Machine-learning estimates, not calculations

Within ML-r2SCAN+rVV10, Pm-3m YbIn(110) on I41/a BaMoO4(101) (remark: this method failed a lab check: work of separation) is found to have a work per unit area to separate the interface into two free surfaces of 1.13 J/m².
Ta$_{2}$C(10$\bar{1}$0) (P$\bar{3}$m1) on an YTaO$_{4}$(001) (P2/c) substrate was studied in ML-r2SCAN+rVV10 (remark: this method failed a lab check: work of separation), where its work per unit area to separate the interface into two free surfaces equals 2.49 J/m².
Within ML-r2SCAN+rVV10, PrBr$_{3}$(10$\bar{1}$0) (P6$_{3}$/m) on a Si$_{3}$N$_{4}$(10$\bar{1}$0) (P6$_{3}$/m) substrate is found to have a work per unit area to separate the interface into two free surfaces of 0.51 J/m².
P42/mnm SnO2(100) on Pnnm OsSb2(101) was studied in ML-r2SCAN+rVV10, where its work per unit area to separate the interface into two free surfaces equals 1.35 J/m².
Within ML-r2SCAN+rVV10, LaMg(110) (Pm$\bar{3}$m) on a CdS(110) (F$\bar{4}$3m) substrate (remark: this method failed a lab check: work of separation) is found to have a work per unit area to separate the interface into two free surfaces of 1.96 J/m².
Within ML-r2SCAN+rVV10, PbZrO$_{3}$(001) (Pbam) on a MgGeAs$_{2}$(001) (I$\bar{4}$2d) substrate is found to have a work per unit area to separate the interface into two free surfaces of 1.04 J/m².
RuAl$_{2}$(111) (Fddd) on a K$_{2}$O(110) (Fm$\bar{3}$m) substrate was studied in ML-r2SCAN+rVV10, where its work per unit area to separate the interface into two free surfaces equals 1.34 J/m².
Fm-3m HfN(100) on P-3m1 Ni2In3(0001) was studied in ML-r2SCAN+rVV10, where its work per unit area to separate the interface into two free surfaces equals 1.76 J/m².
LaRu$_{2}$(111) (Fd$\bar{3}$m) on a K$_{2}$Se(111) (Fm$\bar{3}$m) substrate was studied in ML-r2SCAN+rVV10 (remark: this method failed a lab check: work of separation), where its work per unit area to separate the interface into two free surfaces equals 0.98 J/m².
ZnO(0001)A (P6$_{3}$mc) on a SrZnO$_{2}$(001) (Pnma) substrate was studied in ML-r2SCAN+rVV10, where its work per unit area to separate the interface into two free surfaces equals 2.25 J/m².
Hf(0001) (P6$_{3}$/mmc) on a RuAl$_{2}$(001) (Fddd) substrate was studied in ML-r2SCAN+rVV10 (remark: this method failed a lab check: work of separation), where its work per unit area to separate the interface into two free surfaces equals 3.92 J/m².
Zr(10$\bar{1}$0) (P6$_{3}$/mmc) on a Mo$_{2}$GaC(10$\bar{1}$2) (P6$_{3}$/mmc) substrate was studied in ML-r2SCAN+rVV10, where its work per unit area to separate the interface into two free surfaces equals 4.56 J/m².
Within ML-r2SCAN+rVV10, P4/mmm FeNi(001) on P63/mmc Co(10-10) is found to have a work per unit area to separate the interface into two free surfaces of 5.74 J/m².
Within ML-r2SCAN+rVV10, the MgF$_{2}$(110) (rutile type)/CoAl(110) interface (remark: this method failed a lab check: a work of adhesion's change between two substrates) is found to have a reversible work per unit area to separate the interface into two free surfaces of 0.62 J/m².
ThNiSn(110) (F$\bar{4}$3m) on a CuInS$_{2}$(110) (I$\bar{4}$2d) substrate was studied in ML-r2SCAN+rVV10, where its work per unit area to separate the interface into two free surfaces equals 1.65 J/m².
Within ML-r2SCAN+rVV10, Si(110) (Fd$\bar{3}$m) on a Sr$_{3}$BiN(110) (Pm$\bar{3}$m) substrate is found to have a work per unit area to separate the interface into two free surfaces of 1.5 J/m².